# Properties predicted by machine learning for materials that may not exist (not calculations)

ML-r2SCAN+rVV10 gives the CuPd(110)/Nb-terminated Nb2AlC(0001) (211 MAX structure) interface (remark: this method failed a lab check) a work of separation W_sep of 4.81 J m⁻².
ML-r2SCAN+rVV10 gives Au(111) on BaO(001) (rock salt structure) (remark: this method failed a lab check) a work of separation W_sep of 0.80 J m⁻².
ML-r2SCAN+rVV10 predicts that the zinc(0001)/lanthanum oxybromide (001) (matlockite structure) interface (remark: this method failed a lab check) has a work of separation W_sep of 0.28 J m⁻².
ML-r2SCAN+rVV10 predicts that the titanium nitride (001)/K-terminated potassium magnesium fluoride (001) (cubic perovskite structure) interface (remark: this method failed a lab check) has a work of separation W_sep of 0.31 J m⁻².
ML-r2SCAN+rVV10 gives Al(001) on W-ended WC(0001) (tungsten carbide structure) (remark: this method failed a lab check) a work of separation W_sep of 4.13 J m⁻².
ML-r2SCAN+rVV10 predicts that the rhenium(0001)/B-terminated tantalum diboride (0001) (aluminium diboride structure) interface (remark: this method failed a lab check) has a work of separation W_sep of 4.67 J m⁻².
ML-r2SCAN+rVV10 gives the silver(001)/sodium tantalate (120) (orthorhombic perovskite structure) interface (remark: this method failed a lab check) a work of separation W_sep of 0.49 J m⁻².
ML-r2SCAN+rVV10 predicts that the nickel(111)/dimolybdenum carbide (110) (ζ-Fe2N structure) interface (remark: this method failed a lab check) has a work of separation W_sep of 4.20 J m⁻².
ML-r2SCAN+rVV10 gives Al(001) on C-ended Ti3AlC(001) (antiperovskite structure) (remark: this method failed a lab check) a work of separation W_sep of 2.66 J m⁻².
ML-r2SCAN+rVV10 gives the silver(001)/tin dioxide (101) (rutile structure) interface (remark: this method failed a lab check) a work of separation W_sep of 1.35 J m⁻².
ML-r2SCAN+rVV10 predicts that NiAl(110) on BeAl2O4(101) (olivine structure) (remark: this method failed a lab check) has a work of separation W_sep of 1.29 J m⁻².
ML-r2SCAN+rVV10 predicts that W(110) on AlN(10−10) (wurtzite structure) (remark: this method failed a lab check) has a work of separation W_sep of 3.06 J m⁻².
ML-r2SCAN+rVV10 gives the palladium(001)/SnO2-terminated barium stannate (001) (cubic perovskite structure) interface (remark: this method failed a lab check) a work of separation W_sep of 1.84 J m⁻².
ML-r2SCAN+rVV10 gives the gold(001)/yttrium orthovanadate (100) (zircon structure) interface (remark: this method failed a lab check) a work of separation W_sep of 0.60 J m⁻².
ML-r2SCAN+rVV10 gives the molybdenum(110)/titanium disilicide (010) (C49 structure) interface (remark: this method failed a lab check) a work of separation W_sep of 4.33 J m⁻².
ML-r2SCAN+rVV10 gives the copper(001)/MoSi-terminated pentamolybdenum trisilicide (110) (W5Si3 structure) interface (remark: this method failed a lab check) a work of separation W_sep of 3.66 J m⁻².
ML-r2SCAN+rVV10 gives the vanadium(110)/gallium phosphate (01−12) (berlinite structure) interface (remark: this method failed a lab check) a work of separation W_sep of 2.61 J m⁻².
ML-r2SCAN+rVV10 predicts that the cobalt aluminide (110)/niobium monoxide (110) (niobium monoxide structure) interface (remark: this method failed a lab check) has a work of separation W_sep of 3.03 J m⁻².
ML-r2SCAN+rVV10 predicts that the antimony(0001)/dimolybdenum carbide (110) (ζ-Fe2N structure) interface (remark: this method failed a lab check) has a work of separation W_sep of 2.20 J m⁻².
ML-r2SCAN+rVV10 predicts that the rhodium(111)/B-terminated vanadium diboride (0001) (aluminium diboride structure) interface (remark: this method failed a lab check) has a work of separation W_sep of 4.71 J m⁻².
ML-r2SCAN+rVV10 gives the rhodium(001)/tungsten disilicide (001) (molybdenum disilicide structure) interface (remark: this method failed a lab check) a work of separation W_sep of 5.45 J m⁻².
ML-r2SCAN+rVV10 predicts that the vanadium(110)/niobium monoxide (110) (niobium monoxide structure) interface (remark: this method failed a lab check) has a work of separation W_sep of 4.17 J m⁻².
ML-r2SCAN+rVV10 predicts that the titanium aluminide (101)/hafnium oxide (100) (polar orthorhombic hafnia structure) interface (remark: this method failed a lab check) has a work of separation W_sep of 1.99 J m⁻².
ML-r2SCAN+rVV10 predicts that the nickel(001)/La-terminated lanthanum oxyorthosilicate (010) (X1 oxyorthosilicate structure) interface (remark: this method failed a lab check) has a work of separation W_sep of 1.30 J m⁻².
ML-r2SCAN+rVV10 predicts that the rhodium(111)/thorium dioxide (110) (fluorite structure) interface (remark: this method failed a lab check) has a work of separation W_sep of 1.31 J m⁻².
ML-r2SCAN+rVV10 predicts that Ti(0001) on ZrO2-ended BaZrO3(001) (cubic perovskite structure) (remark: this method failed a lab check) has a work of separation W_sep of 2.11 J m⁻².
ML-r2SCAN+rVV10 predicts that TiAl(101) on Pd-ended PdCoO2(0001) (delafossite structure) (remark: this method failed a lab check) has a work of separation W_sep of 5.83 J m⁻².
ML-r2SCAN+rVV10 gives the copper(111)/magnesium silicon nitride (010) (β-NaFeO2 structure) interface (remark: this method failed a lab check) a work of separation W_sep of 1.59 J m⁻².
ML-r2SCAN+rVV10 gives Ir(111) on VSi-ended V3Si(001) (A15 structure) (remark: this method failed a lab check) a work of separation W_sep of 5.37 J m⁻².
ML-r2SCAN+rVV10 predicts that the lithium(110)/titanium dioxide (001) (anatase structure) interface (remark: this method failed a lab check) has a work of separation W_sep of 2.06 J m⁻².
ML-r2SCAN+rVV10 predicts that Ag(001) on ZrSi(210) (FeB structure) (remark: this method failed a lab check) has a work of separation W_sep of 2.10 J m⁻².
ML-r2SCAN+rVV10 predicts that Pt(111) on BeAl2O4(100) (olivine structure) (remark: this method failed a lab check) has a work of separation W_sep of 1.56 J m⁻².